ScPd/ZnS(001) was studied in ML-r²SCAN with HSE06 band edges (remark: this method failed a lab check), where its Schottky barrier to the conduction band equals 0.84 eV.
TaV2/AlN(10-10) was studied in ML-r²SCAN with HSE06 band edges (remark: this method failed a lab check), where its Schottky barrier to the conduction band equals 2.47 eV.
Within ML-r²SCAN with HSE06 band edges, LaRh3 on diamond(001) (remark: this method failed a lab check) is found to have a Schottky barrier to the conduction band of 4.17 eV.
Within ML-r²SCAN with HSE06 band edges, LaTe/ZnS(001) (remark: this method failed a lab check) is found to have a Schottky barrier to the conduction band of 0.87 eV.
Within ML-r²SCAN with HSE06 band edges, HfH2/Ge(001) (remark: this method failed a lab check) is found to have a Schottky barrier to the conduction band of 0.44 eV.
Within ML-r²SCAN with HSE06 band edges, Ti3Ir on Ga2AsSb(001) (remark: this method failed a lab check) is found to have a Schottky barrier to the conduction band of 0.05 eV.
Within ML-r²SCAN with HSE06 band edges, Ti5Ge3 on O-terminated diamond(110) (remark: this method failed a lab check) is found to have a Schottky barrier to the conduction band of 3.22 eV.
YPt3/AlN(0001) was studied in ML-r²SCAN with HSE06 band edges (remark: this method failed a lab check), where its Schottky barrier to the conduction band equals 2.98 eV.
Within ML-r²SCAN with HSE06 band edges, PtSb/GaN(10-10) (remark: this method failed a lab check) is found to have a Schottky barrier to the conduction band of 1.31 eV.
BaSi6/β-Ga2O3(100) was studied in ML-r²SCAN with HSE06 band edges (remark: this method failed a lab check), where its Schottky barrier to the conduction band equals -0.04 eV.
Within ML-r²SCAN with HSE06 band edges, ScPt3 on diamond(110) (remark: this method failed a lab check) is found to have a Schottky barrier to the conduction band of 4.22 eV.
ZrNi3/Ga2AsSb(001) was studied in ML-r²SCAN with HSE06 band edges (remark: this method failed a lab check), where its Schottky barrier to the conduction band equals 0.06 eV.